Estimated by a model fitted to DFT

| crystal | space group | case | method | remark | result |
|---|---|---|---|---|---|
| wurtzite GaN | P6$_3$mc, no. 186 | Zr-for-Ga substitution adjacent to a Mo-for-Ga substitution | surrogate HSE | - | binding energy (positive if they attract) (Mo_Ga(+3) + Zr_Ga(+1) → Mo_Ga–Zr_Ga(+4)) -1.33 eV |
| 4H-SiC | P63mc | I on Si's site next to Pt on C's site | ML-estimated HSE | shallow levels aren't counted | transition level above valence band (+1/0) 1.99 eV |
| low quartz (SiO$_2$) | - | Sr-for-Si substitution adjacent to an As-for-O substitution | estimated HSE | shallow levels aren't counted | transition level above valence band (+3/+2) 1.46 eV |
| beta-Ga$_2$O$_3$ | C2/m, no. 12 | N interstitial defect adjacent to a Nb-for-Ga substitution | ML-predicted HSE | - | binding energy (positive if they attract) (Nb_Ga(+1) + N_i(0) → Nb_Ga–N_i(+1)) 1.54 eV |
| monoclinic HfO$_2$ | P2$_1$/c, no. 14 | Cu interstitial defect adjacent to an O vacancy defect | estimated HSE | - | binding energy (positive if they attract) (between neutral defects) 1.71 eV |
| beta-Si$_3$N$_4$ | - | P-for-Si substitution adjacent to a Nb-for-Si substitution | surrogate HSE | - | binding energy (positive if they attract) (Nb_Si(+1) + P_Si(+1) → Nb_Si–P_Si(+2)) -0.38 eV |
| alpha-quartz GeO2 | P3121 | Ti on Ge's site next to Ti on Ge's site | ML-predicted HSE | - | binding energy (positive if they attract) (Fermi level at the conduction band's bottom) 0.04 eV |
| HfSiO$_4$ | I4$_1$/amd, no. 141 | Sn-for-Hf substitution adjacent to a Sc-for-Si substitution | estimated HSE | shallow levels aren't counted | transition level below conduction band (+1/0) 6.88 eV |
| alpha-Al$_2$O$_3$ | R$\bar{3}$c, no. 167 | Sb-for-Al substitution adjacent to a Sb-for-Al substitution | surrogate HSE | - | binding energy (positive if they attract) (Sb_Al(-2) + Sb_Al(-2) → Sb_Al–Sb_Al(-4)) -0.22 eV |
| HfZrO$_4$ | Pc, no. 7 | Ga-for-Zr substitution adjacent to an Ag-for-Hf substitution, an ordered alloy | ML-HSE | - | binding energy (positive if they attract) (Ag_Hf(-1) + Ga_Zr(-1) → Ag_Hf–Ga_Zr(-2)) 0.44 eV |
| monoclinic ZrO2 | P21/c | Hf on Zr's site next to Lu on Zr's site | estimated HSE | shallow levels aren't counted | transition level above valence band (+1/0) 0.3 eV |
| diamond cubic Si | Fd-3m | As on Si's site next to Pd on Si's site | ML-predicted HSE | shallow levels aren't counted | transition level above valence band (0/-1) 1.02 eV |
| C | Fd$\bar{3}$m, no. 227 | substitutional Te adjacent to substitutional Sn | ML-HSE | - | binding energy (positive if they attract) (Sn_C(0) + Te_C(+2) → Sn_C–Te_C(+2)) -2.02 eV |
| diamond-cubic Ge | - | Na interstitial defect adjacent to a Li interstitial defect | ML-HSE | - | binding energy (positive if they attract) (Li_i(+1) + Na_i(+1) + 2 e⁻ → Li_i–Na_i(0)) 0.05 eV |
| zinc-blende AlAs | - | O$_\text{i}$ migration, 2- charge state | ML-estimated HSE | - | migration barrier 1.95 eV |
| sphalerite-type CdTe | - | Cl interstitial defect adjacent to a Li-for-Cd substitution | ML-estimated HSE | - | binding energy (positive if they attract) (between neutral defects) 1.3 eV |
| zinc-blende GaAs | - | Cl interstitial defect adjacent to a Ge-for-Ga substitution | ML-predicted HSE | - | binding energy (positive if they attract) (Ge_Ga(+1) + Cl_i(-1) → Ge_Ga–Cl_i(0)) 0.5 eV |
| SnO2 | P42/mnm | Pd migration by the interstitial mechanism, rutile, charge 0 | ML-predicted HSE | - | migration barrier 0.33 eV |
| hexagonal La$_2$O$_3$ | - | Mn interstitial defect adjacent to a Hf-for-La substitution | estimated HSE | - | binding energy (positive if they attract) (Fermi level at mid-gap) 0.38 eV |
| bixbyite In2O3 | Ia-3 | vacancy of O next to interstitial Li | estimated HSE | shallow levels aren't counted | transition level above valence band (+2/+1) 2.27 eV |